A fitted model's guesses for materials that may not exist (not simulated directly)

| crystal | symmetry | theory | ZPVE [meV atom⁻¹] |
|---|---|---|---|
| Ga4GeTe4 | R3 | ML-r²SCAN+rVV10 | 26 |